# Neural-network predictions for materials that may not exist

ML-r2SCAN+rVV10 with HSE06 band edges run on single-layer antimonene on a thallium(10-10) electrode (remark: this method failed a lab check) finished: electron barrier = 0.58 eV